- tetragonal Cs₂AsCl₅ [I4mm]: ML-HSE06 predicted Eg 4.22 eV
- cubic GeFe₃Ti₄O₁₂ [Im-3]: ML-HSE06 predicted Eg 1.77 eV
- Sr6Sc2Ga4O15 [P2/c]: ML-DD-r²SCANH with spin-orbit coupling predicted Eg 6.54 eV
- triclinic Na₂Li₄Gd₃Sc₃F₂₄ [P-1]: ML-HSE06 predicted Eg 8.90 eV